Properties predicted by machine learning for real and hypothetical materials:

Calculations on a native selenium interstitial in InSiPSe [R3m] (in the growth limit that most favours this defect) with ML-r2SCAN+rVV10 with HSE06 band edges (remark: further charges may be stable) yield a formation energy with Fermi level in mid gap of 1.73 eV.
Calculations on hydrogen at an interstitial site in GaAlTe2 [R3m] with an ML model of the study of a defect (r2SCAN+rVV10, against HSE06's band edges) (remark: further charges may be stable) yield a defect's formation energy in mid-gap, under the growth that favours it of 1.20 eV.
With an ML model of the study of a defect (r2SCAN, against HSE06's band edges), we obtain for interstitial Ag in SnGe2Si [I-42d] (remark: further charges may be stable) a defect's formation energy in mid-gap, under the growth that favours it of 1.95 eV.
Calculations on antisite scandium on the tantalum sublattice in Ca2ScTaO6 [Fm-3m] (in the growth limit that most favours this defect) with ML-r2SCAN with HSE06 band edges (remark: further charges may be stable) yield a formation energy with Fermi level in mid gap of -0.57 eV.
With ML-r2SCAN+rVV10 with HSE06 band edges, we obtain for a native arsenic interstitial in Na2LiInAs2 [Cmce] (in the growth limit that most favours this defect) (remark: further charges may be stable) a formation energy with Fermi level in mid gap of 2.04 eV.
With ML-r2SCAN with HSE06 band edges, we obtain for bromine substituting for oxygen in Ba2BiO4 [P1] (in the growth limit that most favours this defect) (remark: further charges may be stable) a formation energy with Fermi level in mid gap of 2.41 eV.
With ML-r2SCAN with HSE06 band edges, we obtain for Y on Ca's site in CaHP [P63/mmc] (in the growth that favours it most) (remark: further charges may be stable) a formation energy with Fermi level in mid gap of 0.62 eV.
Calculations on Al on Ti's site in Sm2Ti2O5S2 [I4/mmm] (in the growth that favours it most) with ML-r2SCAN with HSE06 band edges (remark: further charges may be stable) yield a formation energy with Fermi level in mid gap of 0.36 eV.
With an ML model of the study of a defect (r2SCAN, against HSE06's band edges), we obtain for phosphorus substituting for sulfur in LiY3SiS7 [P63] (remark: further charges may be stable) a defect's formation energy in mid-gap, under the growth that favours it of 1.28 eV.
With ML-r2SCAN+rVV10 with HSE06 band edges, we obtain for F on Se's site in YSc2In3Se6 [C2/m] (in the growth that favours it most) (remark: further charges may be stable) a formation energy with Fermi level in mid gap of 1.65 eV.
Calculations on V on Zn's site in Y2ZnS4 [Pnma] (in the growth that favours it most) with ML-r2SCAN with HSE06 band edges (remark: further charges may be stable) yield a formation energy with Fermi level in mid gap of 0.61 eV.
With ML-r2SCAN+rVV10 with HSE06 band edges, we obtain for interstitial Sb in RbBa2Mn2HgSb3 [P4/nmm] (in the growth that favours it most) (remark: further charges may be stable) a formation energy with Fermi level in mid gap of 1.94 eV.
With an ML model of the study of a defect (r2SCAN, against HSE06's band edges), we obtain for interstitial As in Zn2GeO4 [Fd-3m] (remark: further charges may be stable) a defect's formation energy in mid-gap, under the growth that favours it of 4.07 eV.
Calculations on P on S's site in MgBeS2 [I-42d] (in the growth that favours it most) with ML-r2SCAN with HSE06 band edges (remark: further charges may be stable) yield a formation energy with Fermi level in mid gap of 1.40 eV.
With ML-r2SCAN with HSE06 band edges, we obtain for an aluminum vacancy in aluminum selenate (Al2(SeO4)3) [R-3] (in the growth limit that most favours this defect) (remark: further charges may be stable) a formation energy with Fermi level in mid gap of 4.80 eV.
Calculations on aluminum substituting for niobium in Li8TaNb7O24 [R3] with an ML model of the study of a defect (r2SCAN, against HSE06's band edges, with one trapped carrier's self-interaction removed) (remark: further charges may be stable) yield a defect's formation energy in mid-gap, under the growth that favours it of 0.91 eV.
With ML-r2SCAN with HSE06 band edges, we obtain for Na on Bi's site in Na2LiBiO4 [P42/mnm] (in the growth that favours it most) (remark: further charges may be stable) a formation energy with Fermi level in mid gap of 4.16 eV.
Calculations on nitrogen substituting for selenium in Sc4Si2O7Se3 [I41/amd] (in the growth limit that most favours this defect) with ML-r2SCAN with HSE06 band edges (remark: further charges may be stable) yield a formation energy with Fermi level in mid gap of 2.89 eV.
Calculations on Li on Sr's site in SrSc2(SeO3)4 [P-1] (in the growth that favours it most) with ML-r2SCAN with HSE06 band edges (remark: further charges may be stable) yield a formation energy with Fermi level in mid gap of 0.01 eV.
Calculations on antisite strontium on the magnesium sublattice in SrMgTe2 [Pmc21] (in the growth limit that most favours this defect) with ML-r2SCAN+rVV10 with HSE06 band edges (remark: further charges may be stable) yield a formation energy with Fermi level in mid gap of 0.76 eV.
Calculations on As on S's site in DyPS4 [I41/acd] (in the growth that favours it most) with ML-r2SCAN with HSE06 band edges (remark: further charges may be stable) yield a formation energy with Fermi level in mid gap of 1.81 eV.
Calculations on Ca on Sr's site in SrCa2O3 [Immm] (in the growth that favours it most) with ML-r2SCAN with HSE06 band edges (remark: further charges may be stable) yield a formation energy with Fermi level in mid gap of -0.09 eV.
Calculations on interstitial Ba in MgBa3O4 [Cm] (in the growth that favours it most) with ML-r2SCAN with HSE06 band edges (remark: further charges may be stable) yield a formation energy with Fermi level in mid gap of 1.61 eV.
Calculations on interstitial Ca in Tl2YCuSe3 [P63/mmc] with an ML model of the study of a defect (r2SCAN, against HSE06's band edges) (remark: further charges may be stable) yield a defect's formation energy in mid-gap, under the growth that favours it of 3.29 eV.